Estimated by a model fitted to DFT

{"formula": "Pnma Ni2Ge(001)/R-3m CuRhO2(10-14) interface", "xc": "estimated r2SCAN+rVV10", "remark": "this method failed a lab check: work of separation", "separation work [J m-2]": 2.44}
{"formula": "Ni2B(112)–Al(111) interface", "xc": "estimated r2SCAN+rVV10", "remark": "this method has passed no lab check, and failed one on pairs that react", "ideal work of separation (W_sep) [J m-2]": 4.05}
{"formula": "F-43m NdPdBi(110)/P3221 SiO2(10-11) interface", "xc": "estimated r2SCAN+rVV10", "separation work [J m-2]": 2.19}
{"formula": "F-43m HoNiSb(110) on Pnma LaGaO3(100)", "xc": "estimated r2SCAN+rVV10", "separation work [J m-2]": 1.53}
{"formula": "Ni2Si(210)–Au(001) interface", "xc": "estimated r2SCAN+rVV10", "remark": "this method has passed no lab check, and failed one on pairs that react", "ideal work of separation (W_sep) [J m-2]": 2.89}
{"formula": "Pnma NiGe(011)/Fm-3m ThN(100) interface", "xc": "estimated r2SCAN+rVV10", "separation work [J m-2]": 2.08}
{"formula": "Fddd TiGe2(111)/P4/nmm ThOS(001) interface", "xc": "estimated r2SCAN+rVV10", "remark": "this method failed a lab check: work of separation", "separation work [J m-2]": 0.45}
{"formula": "P63/mmc Mo2GaC(10-12)/P63/mmc Os(10-10) interface", "xc": "estimated r2SCAN+rVV10", "separation work [J m-2]": 4.29}
{"formula": "R-3m KTbS2(10-14) on I-42d CuAlTe2(110)", "xc": "estimated r2SCAN+rVV10", "separation work [J m-2]": 0.49}
{"formula": "Pm-3m ErMg(111)/I4/mmm Y2BiO2(001) interface", "xc": "estimated r2SCAN+rVV10", "separation work [J m-2]": 2.53}
{"formula": "P63/mmc Cd(10-10) on P-3m1 SrMg2Bi2(10-11)", "xc": "estimated r2SCAN+rVV10", "remark": "this method failed a lab check: work of separation", "separation work [J m-2]": 0.72}
{"formula": "tetragonal zirconia-type ZrO2(101)–Pb(001) interface", "xc": "estimated r2SCAN+rVV10", "remark": "this method failed a lab check: a work of adhesion's change between two substrates", "ideal work of separation (W_sep) [J m-2]": 0.41}
{"formula": "Zr(0001) on O-ended PtCoO2(01−11) (delafossite structure)", "xc": "estimated r2SCAN+rVV10", "remark": "this method has passed no lab check, and failed one on pairs that react", "ideal work of separation (W_sep) [J m-2]": 4.93}
{"formula": "Pnma GeSe(100)/Fd-3m Si(100) interface", "xc": "estimated r2SCAN+rVV10", "separation work [J m-2]": 1.02}
{"formula": "Fm-3m Rb2O(111)/I4/mmm Rb2HgO2(001) interface", "xc": "estimated r2SCAN+rVV10", "separation work [J m-2]": 0.35}
{"formula": "P63/mmc Zr(10-11) on P63mc ZnO(0001)A", "xc": "estimated r2SCAN+rVV10", "remark": "this method failed a lab check: work of separation", "separation work [J m-2]": 3.86}
{"formula": "Fm-3m Ag(100)/R-3m SrSn2As2(0001) interface", "xc": "estimated r2SCAN+rVV10", "separation work [J m-2]": 1.05}
{"formula": "Fm-3m Co(100)/R-3c TeO3(11-20) interface", "xc": "estimated r2SCAN+rVV10", "remark": "this method failed a lab check: work of separation", "separation work [J m-2]": 3.52}
{"formula": "Fm-3m CaTe(100) on Pnnm RuAs2(101)", "xc": "estimated r2SCAN+rVV10", "separation work [J m-2]": 0.83}
{"formula": "Im-3m Ir3Ge7(110)/I4/mcm Nb5Si3(110) interface", "xc": "estimated r2SCAN+rVV10", "separation work [J m-2]": 3.72}
{"formula": "P-62m Pt2Ge(10-11)/R-3m PdCoO2(01-12) interface", "xc": "estimated r2SCAN+rVV10", "separation work [J m-2]": 1.87}
{"formula": "Fm-3m LaSb(100) on Fm-3m BaSe(100)", "xc": "estimated r2SCAN+rVV10", "remark": "this method failed a lab check: work of separation", "separation work [J m-2]": 1}
{"formula": "Pm-3m SrMg(111)/Cmcm CaAg(001) interface", "xc": "estimated r2SCAN+rVV10", "separation work [J m-2]": 1.3}
{"formula": "Fd-3m ZnRh2O4(100)/Fdd2 Sr3As4(110) interface", "xc": "estimated r2SCAN+rVV10", "separation work [J m-2]": 2.68}